ML estimates for known or invented materials.

Calculations on Sc16ZnIn3CoB3 (P63mc) with ML-r²SCAN yield a magnetic moment of 0.076 μB/atom.
Calculations on Ba4Sr12Sb8SeS3 (Pm) with ML-r2SCAN+rVV10 yield an n-type DOS effective mass of 0.68 m_e.
Calculations on the Mg-Au-Ir compound Mg2Au3Ir2 (C2/m) with ML-r²SCAN yield a cohesive energy including spin-orbit coupling of 4.10 eV per atom.
Calculations on Y12Mg6GaNi6 (Im-3) with ML-r²SCAN yield a degree of transport spin polarisation of -1 %.